Values estimated by a neural network for known or invented materials

Within ML-HSE, monoclinic Lu₂SiSbO₈ [P2/m, No. 10] is found to have a predicted band gap of 2.48 eV.

Within ML-HSE, monoclinic SnGa₂Ba₄SO₁₂ [C2/m, No. 12] is found to have a predicted band gap of 2.26 eV.

Within ML-HSE, monoclinic NaK₅Br₆ [P2₁, No. 4] is found to have a predicted band gap of 5.60 eV.

Within ML-HSE, monoclinic Mo₄CSe₅ [C2/m, No. 12] is found to have a predicted band gap of 0.00 eV.

Within ML-HSE, orthorhombic Ga₂Ir₂Ca [Cmm2, No. 35] is found to have a predicted band gap of 0.00 eV.

monoclinic Fe₂Na₂Te₃SO₁₆ [C2/m, No. 12] was studied in ML-HSE, where its predicted band gap equals 2.84 eV.

Within ML-HSE, monoclinic K₂CsBAs₂ [C2/c, No. 15] is found to have a predicted band gap of 2.19 eV.

Within ML-HSE, orthorhombic BiAgSe [Pnma, No. 62] is found to have a predicted band gap of 0.16 eV.

monoclinic AlNi₃LiO₅ [C2/m, No. 12] was studied in ML-HSE, where its predicted band gap equals 4.94 eV.

Within ML-HSE, MgTa3C3 [I4132] is found to have a predicted band gap of 0.00 eV.

Within ML-HSE, orthorhombic NaF₂ [Pnnm, No. 58] is found to have a predicted band gap of 4.31 eV.

CsGaS2 [C2/c] was studied in ML-HSE, where its predicted band gap equals 4.18 eV.